Learned estimates of DFT results (not calculations):

ML-r²SCAN run on CaNa2ZrF8 [I-4, No. 82] finished: strongest infrared line's intensity = 976 km/mol
ML-r²SCAN run on SrFe4 [I4/m] finished: colour CIELAB (L*) = 76
ML-r2SCAN shifted to the HSE06 gap run on CsNa4Sc6AgSe12 [C2/m, No. 12] finished: efficiency of an ideal solar cell 0.5 μm thick by direct absorption = 10 %
ML-r²SCAN run on Ti2TaNbC4 [P2/m, No. 10] finished: density = 8.1 g/cm³
ML-r2SCAN shifted to the HSE06 gap run on CaLaMnTaO6 [Pc, No. 7] finished: predicted onset above band gap = 0.10 eV
ML-r2SCAN+rVV10 run on I41/amd Sn(100) on Cmc21 SrBi2Ta2O9(100) finished: interface dipole = -1.2 eV
ML-r²SCAN run on Ca2PdPt2 [Immm, No. 71] finished: Debye temperature = 235 K
ML-r²SCAN run on Nb12Hg2W6Au3Cl [P4/nmm] finished: reflectance (650 nm) = 58 %
ML-r²SCAN run on Cs2SiO2F2 [Pnma, No. 62] finished: elastic constant (C44) = 10 GPa
ML-r2SCAN+rVV10 run on KGa2Sb2 [P21/c, No. 14], for T = 300 K finished: tunnelling percent of conductivity = 11
ML-HSE06+SOC run on Al0.9375Ga0.0625N/In0.0625Al0.25Ga0.6875N heterojunction grown on AlN(0001) finished: predicted second layer's gap = 3.4 eV
ML-r²SCAN run on LiCoTe6 [R-3] finished: cohesive energy with spin-orbit coupling = 2.4 eV/atom
ML-HSE06 run on MoMn2P12(20-1) surface [C2/c, No. 15], from the bulk band edges finished: electron affinity = 4.9 eV
ML-r2SCAN and r2SCAN+rVV10 run on GeN2 [Pnma, No. 62] finished: refractive index = 2.5
ML-r²SCAN run on CaY2O4 [Fd-3m, No. 227], for T = 300 K finished: lattice thermal diffusivity = 7 mm²/s
ML-r²SCAN run on NaLiCa4Ga8 [P-1] finished: resistivity times mean free path = 31 ×10⁻¹⁶ Ω m²
ML-r²SCAN run on HfRh2O5 [P21/c, No. 14] finished: refractive index = 3.0
ML-r²SCAN run on Bi3Se2S2 [C2/m] finished: hydrostatic bulk modulus = 37 GPa
ML-r2SCAN+U run on YMn2O6 [Pmm2] finished: Poisson ratio = 0.30
ML-r²SCAN run on Zr4CuGa [Cccm, No. 66] (remark: probably metallic, and in good metals electrons carry most of the heat) finished: minimum lattice thermal conductivity = 0.72 W/(m K)
ML-r²SCAN run on NdCo8B6Mo4 [Pbam, No. 55] finished: colour CIELAB (L*) = 80
ML-r²SCAN run on TiMn2Rh [R32, No. 155] finished: sunlight absorbed by an opaque piece = 42 %
ML-r2SCAN+rVV10 run on Sr2SiSe2S2 [P21/m, No. 11], for T = 300 K finished: isochoric heat capacity = 1.5 MJ/(m³ K)
ML-r2SCAN+rVV10 run on Cu3ZnTe4 [P3m1, No. 156] finished: absorption of a small sphere in water (700 to 1350 nm) = 15 μm²/μm³